Estimates, from a fitted model

For each compound: ML-estimated direct gap [electron volts]; ML-estimated T_m [K]; ML-estimated shear modulus G [GPa]; ML-estimated formation enthalpy [eV/atom]; ML-estimated bulk modulus [GPa]
Sb2HgN4 is 1.9 820 28 0.43 65
Ag₃PS₃ is 2.5 850 9 -0.23 33.6
Ba₃Li₂Si₂S₈ is 3.7 1400 23 -1.78 40.7
Cs₂KBi(IBr₂)₂ is 3.0 850 6.8 -1.41 12.8
NbAg₃Se₄ is 2.4 1100 11 -0.45 23.1
K₂V₃O₇ is 1.8 1300 22 -2.52 46.0
Mg₉Fe₆PO₁₉ is 2.7 1800 65 -2.52 154
MnCo(PO4)(OH) is 3.4 1200 39 -2.00 77